Neural-network predictions for known or invented materials (not first-principles results):

Formula	Symmetry	Case	Method	Remark	Result
Bi12Ta3MoO28	P1	-	ML-r2SCAN	-	static dielectric constant 52.0
LaB6 on Si(110)	-	-	ML-r2SCAN	-	interfacial energy σ 1.54 J/m²
Li2MgF4	Pbam	(010) surface	ML-r2SCAN+rVV10	-	VBM depth below vacuum 8.74 eV
amorphous SiO2/HfO2 with an oxide layer of 75% Ag and 25% Ta	-	-	ML-r2SCAN	a learned potential made the glass; this method failed a lab check; the HfO2 is largely crystalline	gate threshold voltage shift -0.857 V
Fm-3m La(111) on I4/mcm Cr5B3(101)	-	-	ML-r2SCAN+rVV10	this method failed a lab check	W_sep 3.55 J/m²
LaMg2O6	P2/m	-	ML-r2SCAN	-	average electron effective mass 4.4 m0
Bi3La3Mo2Se10S3	P312	(0001) face	ML-r2SCAN+rVV10	-	E_surf 0.19 J/m²
TaHf2N3	P-3m1	-	ML-r2SCAN, quasi-harmonic to first order	-	mean linear thermal expansion coefficient at room temperature from r2SCAN 6.9 ×10⁻⁶ K⁻¹
cesium hexafluorosilicate	Fm-3m	(1 1 1) face, from the bulk band edges	ML-r2SCAN	-	VBM depth below vacuum 8.15 eV
Cd(0001) on HfO2(110) (polar orthorhombic hafnia structure)	-	-	ML-r2SCAN+rVV10 with HSE06 band edges	-	n-SBH 2.49 eV
CdSnPb2S7	P21	-	ML-r2SCAN+rVV10	-	predicted bandgap 1.06 eV
amorphous S22Ge11Se67	-	-	ML-r2SCAN with HSE06's shift	a learned potential made the glass; this method failed a lab check	predicted optical band gap (Tauc) 1.76 eV
Na5CrInS2F7	P-3m1	-	ML-HSE06	-	electronic part of the relative permittivity (εel) 2.75
amorphous Hf0.7Ga0.3O1.85 on SiGe3	-	-	ML-r2SCAN with hybrid band edges	a learned potential made the glass; this method failed a lab check	electron injection barrier 1.96 eV
ScVB4	Pbam	(0 4 1) face	ML-r2SCAN	-	E_surf 2.71 J/m²
CdMg4Se5	I-4m2	Mn_Mg, in the growth regime where the defect forms most readily	ML-r2SCAN with HSE06 band edges	further charges may be stable	formation energy with the Fermi level at midgap -0.05 eV
monoclinic K2PaF7(11-1)/cubic BaSnO3(100) heterostructure	-	-	ML-r2SCAN+rVV10 with HSE06 band edges	-	valence band offset (K2PaF7 relative to BaSnO3) -2.97 eV
Sr3PbO5	P4/ncc	(1 1 1) face	ML-r2SCAN+rVV10	-	E_surf 0.95 J/m²
ScI2Br	C2/m	-	ML-r2SCAN+rVV10	-	valence-band hole effective mass 0.95 m0
tetragonal NiF2(110)/monoclinic ScAl3N4(010) [wurtzite (11-20)] heterostructure	-	-	ML-r2SCAN+rVV10 with HSE06 band edges	-	valence band offset (NiF2 relative to ScAl3N4) -1.23 eV
InSiP	I422	-	ML-r2SCAN+rVV10	-	κL (avg., isotopically pure, 300 K, r2SCAN-BTE) 12.8 W/m-K
Sc18Mo2O30(SeO6)	P-3	(0001) surface	ML-r2SCAN	-	VBM depth below vacuum 7.02 eV
Ag3PTe2S2	Pmn21	(0 1 0) face	ML-r2SCAN+D4	-	VBM depth below vacuum 5.19 eV
amorphous aluminum silicon titanium oxynitride (Si/(Al+Si+Ti) = 0.28, Ti/(Al+Si+Ti) = 0.24, N/(N+O) = 0.16)	-	-	an ML model of a learned potential	-	density (d) 3.05 g/cc